Surrogate-model predictions

Within ML-HSE06, a complex of selenium replacing an oxygen atom and interstitial sodium in alpha-quartz SiO2 is found to have an equilibrium binding energy at the valence band's top of -1.61 eV.

The Ag_Zn-K_i complex in B4 ZnO was studied in estimated HSE06, where its binding energy at E_F = the conduction band's bottom equals 0.82 eV.

Within estimated HSE06, an Al atom at an interstitial site beside Nb on the Al site in sapphire (Al2O3) is found to have a complex binding energy, Nb_Al(+2) + Al_i(+3) → Nb_Al–Al_i(+5) of -1.93 eV.

A Te_O substitution beside a Te atom occupying an O site in monoclinic ZrO2 was studied in ML-HSE06, where its binding energy of the neutral pair equals 0.77 eV.

Within ML-predicted HSE06, the Na_Hf-Mn_i complex in HfZrO4 in Pc (an ordered alloy) is found to have an energy released by the reaction Na_Hf(-3) + Mn_i(+3) → Na_Hf–Mn_i(0) of 2.68 eV.

Pd on Si's site next to interstitial Be in diamond cubic Si in Fd-3m was studied in estimated HSE06, where its complex binding energy for total charge -1 equals 1.1 eV.

Within estimated HSE06, a single Be interstitial and one Mn atom in an interstitial position on neighbouring sites in monoclinic HfO2 (remark: shallow levels aren't counted) is found to have a +5/+4 transition level relative to the CBM (downward) of 3.99 eV.

Within surrogate HSE06, a complex of a single F atom replacing C and the F_C substitutional defect at nearest-neighbour separation in 4H-SiC is found to have a binding energy (positive if they attract) (Fermi level at mid-gap) of 0.93 eV.